| Crystal | Symmetry | Case | Theory | Remark | Result |
|---|---|---|---|---|---|
| TlAlSiO4 | P31c | - | ML-r2SCAN meta-GGA | - | CBM effective mass 0.75 mₑ |
| Hf3AuN | Cmcm | (130) surface | ML-r2SCAN meta-GGA | - | work function 3.93 eV |
| Au3Sn2Sb | C2/c | - | ML-r2SCAN meta-GGA | - | ωp 5.85 eV |
| amorphous Se83Al17 oxide | - | - | an ML model of a learned potential | - | density 3.52 g/cm^3 |
| AlAsSb (Sb content 25%)/InGaP (In content 50%) heterojunction on AlP0.8125Sb0.1875(001) | - | - | ML-HSE06 + SOC | this method failed a lab check | conduction band offset (second layer relative to the first layer) 0.25 eV |
| Na3SbSe4 | Cmc2_1 | (110) face | ML-r²SCAN+rVV10 | - | ionization potential (IP) 5.12 eV |
| Mg15MoCo16Ge12Ga4 | I-43m | - | ML-r2SCAN meta-GGA | - | modulus of rigidity (G) 60 GPa |
| Ta2Si/AlSb(001) Schottky contact | - | - | ML-r2SCAN meta-GGA | - | areal energy density of the interface 1.49 J/m^2 |
| Y2Zr4Al3N3 | C2/c | (10-2) face | ML-r2SCAN meta-GGA | - | surface formation energy 1.61 J/m^2 |
| Ge6As2P6Pb3S26 | P-1 | - | ML-r²SCAN+rVV10 | - | isotopically pure average lattice thermal conductivity at 300 K (r2SCAN, BTE) 0.59 W m-1 K-1 |
| SrSi(PaO4)2 | C2/m | (112) surface, from the bulk band edges | ML-HSE06 hybrid DFT | - | ionization potential (IP) 7.61 eV |
| HfTaAlCr2Si | Cm | - | ML-r2SCAN meta-GGA | - | ωp 1.83 eV |
| ZnCdSe (Zn content 37.5%)/AlAsP (P content 6.25%) heterojunction on GaAs(110) | - | - | ML-HSE06 + SOC | this method failed a lab check | valence band offset (first layer relative to the second layer) -0.22 eV |
| Ti4SiTe5 | C2 | - | ML-r2SCAN meta-GGA | - | ΔHf -0.73 eV atom⁻¹ |
| YAl7N8 | Cm | substitutional Ni on the Al site | ML-HSE06 hybrid DFT | further charges may be stable | (0/+) thermodynamic transition level above the valence band edge 0.34 eV |
| Zn16Mg16Te31S | Imm2 | (101) surface | ML-r2SCAN meta-GGA | - | surface formation energy 0.38 J/m^2 |
| Pbcn V2C(010) on P-4m2 InGaP2(112) [zincblende (110)] | - | - | ML-r²SCAN+rVV10 | this method failed a lab check | work of interfacial separation 2.83 J/m^2 |
| BaAu2SnO6 | Cmcm | - | ML-HSE06 hybrid DFT | - | estimated band gap Eg 3.41 eV |
| InGaP (In content 31.25%)/In0.25Al0.6875Ga0.0625As heterojunction on GaAs(001) | - | - | ML-HSE06 + SOC | this method failed a lab check | conduction band offset (second layer relative to the first layer) -0.02 eV |
| non-crystalline aluminum boron silicon oxide (B/(Al+B+Si) = 0.34, Si/(Al+B+Si) = 0.27) | - | - | ML-r²SCAN+rVV10 | a learned potential made the glass | Young's modulus of elasticity 68 GPa |
| InHf5N4 | R-3m | (10-17) face | ML-r2SCAN meta-GGA | - | surface formation energy 1.77 J/m^2 |
| Hf4Cd3FeF24 | C2 | - | ML-r2SCAN meta-GGA | - | ΔHf -3.45 eV atom⁻¹ |
| CrBe2 | Pmmn | (001) face | ML-r2SCAN meta-GGA | - | work function 4.59 eV |
| BaMg(CO3)2 | R-3c | F on O's site | ML-r²SCAN with HSE06 band edges | further charges may be stable | (-/0) thermodynamic transition level above the valence band edge 3.56 eV |